Surrogate-model predictions

ZrN [Fm-3m], Pt migration by the vacancy mechanism, rock-salt, on Zr's site, paired with a vacancy of Zr / ML-estimated r2SCAN / migration barrier: 3.67 eV